# Estimates from a network trained on simulations for materials that may not exist

At the ML-r²SCAN+rVV10 level, the (112) surface plane of MgSb2Si (space group No. 122) shows a surface energy per unit area of 0.69 J m-2.
According to an ML model of a dielectric-dependent hybrid + spin-orbit coupling, the β-AlGaO3/β-(In0.125Ga0.875)2O3 heterojunction, (−201) orientation, at the in-plane lattice constant of β-Al0.5In0.25Ga1.25O3 (remark: this method failed a lab check) has an electron barrier from β-AlGaO3 into β-In0.25Ga1.75O3 of -0.83 eV.